Machine-learning estimates, not calculations

## ZnO(11-20) covered by WN(10-12)
ML-r2SCAN+rVV10 results
remark: this method failed a lab check: work of separation
work of separation W<sub>sep</sub>: 2.75 J/m2

## ZrIr3 (111)/BaNiO3 (10-10)
ML-r2SCAN+rVV10 results
remark: this method failed a lab check: work of separation
work of separation W<sub>sep</sub>: 1.7 J/m2

## WC(10-10) covered by LaCd(110)
ML-r2SCAN+rVV10 results
work of separation W<sub>sep</sub>: 3.18 J/m2

## interface between CuZn(110) and CaO(110)
ML-r2SCAN+rVV10 results
remark: this method failed a lab check: a work of adhesion's change between two substrates
work of separation W<sub>sep</sub>: 1.41 J/m2

## AuSn(0001) covered by NiMnSb(111)
ML-r2SCAN+rVV10 results
work of separation W<sub>sep</sub>: 2.98 J/m2

## interface between Sr(001) and SrF<sub>2</sub>(110)
ML-r2SCAN+rVV10 results
remark: this method failed a lab check: a work of adhesion's change between two substrates
work of separation W<sub>sep</sub>: 0.5 J/m2

## Tc(10-11) covered by Mo<sub>3</sub>Al<sub>2</sub>C(110)
ML-r2SCAN+rVV10 results
work of separation W<sub>sep</sub>: 4.73 J/m2

## Cu<sub>3</sub>Al(100) covered by α-W(110)
ML-r2SCAN+rVV10 results
work of separation W<sub>sep</sub>: 4.16 J/m2

## LaMg(110) covered by Pt(110)
ML-r2SCAN+rVV10 results
work of separation W<sub>sep</sub>: 4.79 J/m2

## Cs(110) covered by ScSe(100)
ML-r2SCAN+rVV10 results
work of separation W<sub>sep</sub>: 0.39 J/m2

## CuInTe<sub>2</sub>(103) covered by TmAu(100)
ML-r2SCAN+rVV10 results
remark: this method failed a lab check: work of separation
work of separation W<sub>sep</sub>: 2.22 J/m2

## interface between Y(0001) and NiSi<sub>2</sub>(111)
ML-r2SCAN+rVV10 results
remark: this method has passed no lab check, and failed one on pairs that react
work of separation W<sub>sep</sub>: 3.03 J/m2